Approximate values from a learned model for real and hypothetical materials (not first-principles results)

[ML-r2SCAN+rVV10] Be3CaSe2Te6 in P2_12_12_1, no. 19: estimated minimum direct band gap = 1.10 eV
[ML-HSE06 hybrid DFT] F4MgNa2 in P2_1/c, no. 14: estimated minimum direct band gap = 8.94 eV
[ML-HSE06 hybrid DFT] Ba4BrGe3NaS10 in P6_3, no. 173: estimated minimum direct band gap = 3.65 eV
[ML-r2SCAN+U] Mn4MoO10Ti in R3, no. 146: estimated minimum direct band gap = 0.82 eV
[ML-HSE06 hybrid DFT] Y2OSe2 in Pnma: estimated minimum direct band gap = 2.58 eV
[ML-GW (G0W0@r2SCAN)] CdMgS4Zn2 in I-42m, no. 121: estimated minimum direct band gap = 3.69 eV
[ML-HSE06 hybrid DFT] AgBaS3Sc in Cmcm, no. 63: estimated minimum direct band gap = 2.38 eV
[ML-r2SCAN+rVV10] Br6Cs2SbTl in I-4, no. 82: estimated minimum direct band gap = 1.62 eV